Crystal & Space group & Case & Method & Remark & Result \\
\hline
TmMo2SbO9 & No. 15 & W on the Mo site (WMo) & an ML model of the study of a defect (r2SCAN, against HSE06's band edges) & further charges may be stable & defect's formation energy in mid-gap, under the growth that favours it 0.7 eV \\
Mo(111) contact to 1L phosphorene & - & - & ML-r2SCAN+rVV10 & - & unrelaxed work of separation 5.6 J/m² \\